* (001)-oriented Rb6Ag3AsO10 surface [Cc], from the bulk band edges: ML-hybrid DFT (HSE06) ionization energy 4.3 eV
* Zr2Pd on InGaAs2(110): ML-DFT (r2SCAN) interface energy -0.3 J/m²
* ordered Ga0.5Al0.5Sb [P-4m2], Al vacancy, in the growth regime where the defect forms most readily: ML-r2SCAN+rVV10 with HSE06 band edges (remark: further charges may be stable) formation energy with Fermi level in mid gap 2.1 eV
* Ti15CoC13 [R3m]: ML-DFT (PBEsol) bulk modulus 225 GPa
* (11-20)-oriented Sr3CoHfO6 surface [R-3c], from the bulk band edges: ML-DFT (r2SCAN) ionization energy 3.1 eV
* amorphous Si–As–S (11 at.% Si, 9 at.% As and 80 at.% S): an ML model of a learned potential density 2.0 g/cm³
* CsCrP2S7 [C2], N incorporated on the S sublattice: ML-hybrid DFT (HSE06) (remark: further charges may be stable) transition level above valence band (0/-1) 1.1 eV
* (100)-oriented NdLuO3 surface [Pnma], from the bulk band edges: ML-hybrid DFT (HSE06) (remark: 4f levels left out) ionization energy 6.5 eV
* tetragonal Zr5Te4(110) on a BF3(10-14) [R-3c] substrate: ML-r2SCAN+rVV10 with HSE06 band edges (remark: this method failed a lab check) electron barrier 2.5 eV
* pyrochlore La2Zr2O7(110) covered by hexagonal WS2(0001): ML-r2SCAN+rVV10 with HSE06 band edges valence offset (film less substrate) 1.2 eV
* SrIn2GeCl6 [R3]: ML-r2SCAN+rVV10 hole mass 2.4 m_e
* (114)-oriented LaCo2B2C surface [I4/mmm]: an ML model of the study of adsorption in HSE06+D4 (starting from r2SCAN's structures) adsorption energy of S by HSE06+D4 -2.7 eV
* (0001)-oriented Co2ZrO6 surface [P-31m]: ML-DFT (r2SCAN) ionization energy 7.7 eV
* 4H-type SiC(11−20) with an Ir(001) overlayer: ML-r2SCAN+rVV10 with HSE06 band edges electron barrier 1.8 eV
* Ca0.5Pb0.5HfO3/YInO3 heterojunction grown on BaZr0.25Ti0.75O3(001): an ML model of a dielectric-dependent hybrid+SOC (remark: this method failed a lab check) electron barrier from the first layer into the second -0.5 eV
* SrLa3(VO4)3 [Imma]: ML-r2SCAN+U (remark: without LO-TO splitting) highest zone-center phonon frequency 795 cm-1
* amorphous Zr0.8Ga0.2O1.9 on Ge: ML-r2SCAN with hybrid band edges (remark: a learned potential made the glass; this method failed a lab check) electron barrier 2.1 eV
* In2Mo2O7 [P2_1/c]: ML-r2SCAN+U+rVV10 shear modulus 36 GPa
* (110)-oriented CaYZnIn surface [P4mm]: ML-DFT (PBEsol) surface energy 0.9 J/m2
* amorphous Ni–Zr (53 at.% Ni and 47 at.% Zr): ML-DFT (r2SCAN) (remark: a learned potential made the glass; the modulus is about 15% above a fully relaxed glass's) Young's modulus 89 GPa
* amorphous SiCaON (31.8 at.% Si, 6.5 at.% Ca, 45.1 at.% O and 16.7 at.% N): ML-DFT (r2SCAN) (remark: a learned potential made the glass) static dielectric constant 6.8
* amorphous Al54Si19Ta16Ti11 oxide: ML-DFT (r2SCAN) (remark: a learned potential made the glass) formation energy -3.0 eV/atom
* In0.25Al0.1875Ga0.5625As/Al0.25Ga0.75As0.9375Sb0.0625 on InP(001): ML-HSE06+SOC (remark: this method failed a lab check) hole barrier from the first layer into the second -0.1 eV
* MgV5O14 [P21/c]: ML-r2SCAN+U hole mass 9 m_e